A fitted model's guesses for possibly hypothetical materials.

MgBiSiAs3 in P-1 by ML-HSE06 -> estimated energy band gap 0.8 eV